Machine-learning estimates, not calculations

Task: estimate the ML-DFT (r2SCAN) result for H migration by the interstitial mechanism in GaN (P63mc) (wurtzite, charge -1).
Answer: migration barrier 1.57 eV

Task: estimate the estimated DFT (r2SCAN) result for Co_i migration in anatase titanium(IV) oxide (q = +2).
Answer: migration barrier 0.82 eV